- SnO(001) with a Pd(111) overlayer: ML-r²SCAN+rVV10 (remark: this method failed a lab check) work of separation 2.27 J/m²
- Fd-3m LaNi2(110) on P4/nmm PrOCl(001): ML-r²SCAN+rVV10 (remark: this method failed a lab check) work of separation 0.66 J/m²
- Y6PdTi2 (P42/mnm): ML-r²SCAN plasma frequency 1.48 eV
- MgCd2ZnSe4 (I-4), In on Cd's site: ML-r²SCAN+rVV10 with HSE06 band edges (remark: further charges may be stable) transition level above valence band (+1/0) 2.21 eV